Compound, Symmetry, Theory, Specific isochoric heat capacity cv at T = 298 K [J/g·K]
Pr3Ga2SiHg3O11, P-1, ML-r²SCAN, 0.29